# Machine-learning estimates for materials that may not exist (not calculations)

We ran ML-r²SCAN on Ag<sub>6</sub>VY<sub>2</sub> (C2/m) and found that its lowest bare plasma energy over all polarisations is 2.36 eV.
When Y5Te6 (C2/m) is calculated with ML-r2SCAN+rVV10, the lowest bare plasma energy over all polarisations is 3.54 eV.